Approximate values from a learned model for possibly hypothetical materials (not first-principles results)

formula & space group & theory & remark & spin polarisation of current [%] \\
\hline
Ru2NiTc3Fe3Ti3 & P4mm & ML-r²SCAN & - & 1 \\
Zn4Rh5Co & P4/mmm & ML-r²SCAN & - & 25 \\
LuFeCo4 & F-43m & ML-r²SCAN & - & 55 \\
Mg3Sc9ZnInCo6 & P2/m & ML-r²SCAN & - & 43 \\
GaUC2 & Pnma & ML-r²SCAN & - & -25 \\
Ni6ScY2 & P6/mmm & ML-r²SCAN & - & 15 \\
RhEuSb & P6_3/mmc & ML-r²SCAN & - & -19 \\
BeMn5Nd5Te14 & Cmmm & ML-r²SCAN & 4f moments left out & 79 \\
Ni3Cu3Fe12Ga4Al2 & Cmme & ML-r²SCAN & - & 75 \\
ReEuBa2Se6 & Fm-3m & ML-r²SCAN & - & 92 \\
ScNiP & P63/mmc & ML-r²SCAN & - & 15 \\
Cr4AlZnSe8 & F-43m & ML-r²SCAN & - & 66 \\
AlCuPtRh & F-43m & ML-r²SCAN & - & 14 \\
Y2MgCuIrSe8 & P4mm & ML-r²SCAN & - & -12 \\
GaRuRh2 & F-43m & ML-r²SCAN & - & 36 \\
Pt3WV4 & Pmmm & ML-r²SCAN & - & -3 \\
ZnPt3Ni2 & P4/mmm & ML-r²SCAN & - & 46 \\
CuNi2Mn & P4/mmm & ML-r²SCAN & - & 56 \\
VPd2S4 & Imma & ML-r²SCAN & - & -4 \\
Pt2Pd3Mo & Cmmm & ML-r²SCAN & - & 11 \\
Cr4V4Ge7 & P2_1/c & ML-r²SCAN & - & -7 \\
Fe4Mn12Sc3Hf4 & I4/m & ML-r²SCAN & - & 19 \\
Sn3Fe4V3O24 & Pmmn & ML-r²SCAN+U & - & 82 \\
AuPd14Ni & Amm2 & ML-r²SCAN & - & 22 \\
W7RuMn3Ti3Ta8 & Cmc2_1 & ML-r²SCAN & - & -2 \\
Ga3MnSr & I-4m2 & ML-r²SCAN & - & 27 \\
Ti2Ni3P4 & Fmmm & ML-r²SCAN & - & 1 \\
Co3LaV2 & P6_3/mmc & ML-r²SCAN & - & 4 \\
CrTaB4 & Pbam & ML-r²SCAN & - & -11 \\
CrGaPt2O8 & Cmmm & ML-r²SCAN & - & 75 \\
Sc4NiAu3 & P4/mmm & ML-r²SCAN & - & 6 \\
MnNa8S8 & Fm-3m & ML-r²SCAN & - & 43 \\